Estimates, from a fitted model

Columns: ML-estimated high-frequency dielectric constant; ML-estimated fundamental band gap [eV]; ML-estimated thermal conductivity κ [W/(cm K)]; ML-estimated isotropic shear modulus [gigapascals]
Ho2Ti2TcO9, 5.1 1.7 0.0187 76
Fe7BiO12 (iron bismuth oxide), 6.5 2.0 0.053 68
In6Ga4Fe5Se20 (indium gallium iron selenide), 7.2 1.5 0.0192 19.8
Hf0.88Y0.12O1.9 (hafnium yttrium oxide), 4.36 5.7 0.0275 94
Te0.18Se0.82, 11.0 1.5 0.0123 12.4
CeLi12O16Si4, 2.71 4.4 0.0466 49.9
Mg12Mo2P7 (magnesium molybdenum phosphide), 9.7 1.1 0.0274 44.8
CsBi(MoO4)2, 4.14 3.0 0.0112 16.5
GdNbSn4S10Se2, 8.0 1.4 0.0128 21.8
Tb2Te3, 11.7 0.76 0.0106 27.5
Ti0.62Zr0.38PbO3 (titanium zirconium lead oxide), 5.8 3.7 0.0171 42.2
LaTaSe4 (lanthanum tantalum selenide), 10.5 0.78 0.0086 23.1
CuIrF6, 3.79 1.6 0.0236 14.4
Y2FeS4 (yttrium iron sulfide) (Fd-3m, no. 227), 5.8 1.7 0.0225 28.0
FeI8Cl2O4, 6.8 1.2 0.0113 8.9
CuFe2B2O7, 4.42 2.1 0.073 70